Estimated by a model fitted to DFT

[ML-predicted r2SCAN+rVV10] Cu(100)/HoN(100) (remark: this method failed a lab check: work of separation): work of separation W_sep = 1.76 J m-2